# Output of a DFT surrogate for possibly hypothetical materials (not simulated directly)

Au7 V1 in No. 139; ML-r²SCAN; shear modulus G: 26.1 GPa
Cu1 S8 Ti4 in No. 166; ML-r²SCAN; shear modulus G: 35.4 GPa
B1 Ir1 Ru1 V1 in No. 66; ML-r²SCAN; shear modulus G: 142 GPa
Mn5In3 in Pbam; ML-r²SCAN; shear modulus G: 40.2 GPa
La6Y9N2O3 in R-3m; ML-r²SCAN; shear modulus G: 35.2 GPa
Cs1 Dy1 S4 Si1 in No. 19; ML-r²SCAN+rVV10; shear modulus G: 15.6 GPa
La6SnAsSe4 in Pm; ML-r²SCAN; shear modulus G: 35.7 GPa
Ti3 Zn4 in No. 148; ML-r²SCAN; shear modulus G: 46.6 GPa
YCo3GeB in P6/mmm; ML-r²SCAN; shear modulus G: 108 GPa
Ag2 O6 Te1 Ti1 in No. 146; ML-r²SCAN+rVV10; shear modulus G: 20.7 GPa
As4 Mg4 Sn1 in No. 215; ML-r²SCAN+rVV10; shear modulus G: 23.2 GPa
Bi3 Li2 Se22 Si6 Tl2 U1 in No. 15; ML-r²SCAN+rVV10; shear modulus G: 11.1 GPa